Formula  Method  Remark  Result
R3m MoS2(0001) on P-3m1 ZrSe2(0001)  ML-r2SCAN+rVV10 with HSE06 band edges  -  valence band step from ZrSe2 to MoS2 0.12 eV
AlAs(110) covered by InP(110)  ML-r2SCAN+rVV10 with HSE06 band edges  -  valence band step from AlAs to InP 0.06 eV
HfSiO4(110) covered by SrF2(110)  ML-r2SCAN+rVV10 with HSE06 band edges  -  valence band step from HfSiO4 to SrF2 -1.65 eV
Fm-3m RbBr(110) on P42/mnm ZnF2(101)  ML-r2SCAN+rVV10 with HSE06 band edges  -  valence band step from ZnF2 to RbBr 1.90 eV
F-43m GaAs(111)B on Pm-3m RbHgF3(100)  ML-r2SCAN+rVV10 with HSE06 band edges  -  valence band step from RbHgF3 to GaAs 1.67 eV
Pm-3m Sr3BiN(110) on Fm-3m SnTe(111)  ML-r2SCAN+rVV10 with HSE06 band edges  -  valence band step from SnTe to Sr3BiN 0.08 eV
tetragonal PbTiO3(210) covered by rhombohedral Ga2O3(0001)  ML-r2SCAN+rVV10 with HSE06 band edges  -  valence band step from PbTiO3 to Ga2O3 -1.57 eV
LaN(100) covered by ScPtSb(100)  ML-r2SCAN+rVV10 with HSE06 band edges  -  valence band step from LaN to ScPtSb 1.09 eV
KMgF3(100) covered by BiOBr(001)  ML-r2SCAN+rVV10 with HSE06 band edges  -  valence band step from KMgF3 to BiOBr 1.13 eV
CsCl(110) covered by NdB3O6(10-1)  ML-r2SCAN+rVV10 with HSE06 band edges  4f levels left out  valence band step from CsCl to NdB3O6 -0.24 eV
Cmc21 SrBi2Ta2O9(100) on R-3m Ba3As2O8(01-12)  ML-r2SCAN+rVV10 with HSE06 band edges  -  valence band step from Ba3As2O8 to SrBi2Ta2O9 0.28 eV
MgAl2Se4(0001) covered by AgAlTe2(101), lattice match 2  ML-r2SCAN+rVV10 with HSE06 band edges  -  valence band step from MgAl2Se4 to AgAlTe2 0.08 eV
Mg2Sn(110) covered by cubic CdS(100)  ML-r2SCAN+rVV10 with HSE06 band edges  -  valence band step from Mg2Sn to CdS -2.18 eV
Ca4Al6O13(100) covered by HfGeO4(001)  ML-r2SCAN+rVV10 with HSE06 band edges  -  valence band step from Ca4Al6O13 to HfGeO4 -1.24 eV
monoclinic Ga2O3(100) covered by CdZnTe2(100) [zincblende (110)]  ML-r2SCAN+rVV10 with HSE06 band edges  -  valence band step from Ga2O3 to CdZnTe2 2.72 eV
CaTa4O11(10-12) covered by Gd3NbO7(111)  ML-r2SCAN+rVV10 with HSE06 band edges  4f levels left out  valence band step from CaTa4O11 to Gd3NbO7 0.25 eV